ML-r2SCAN+rVV10 gives C22H26I2N2O2 in P-1 a S-wave velocity V_S of 1.65 km/s.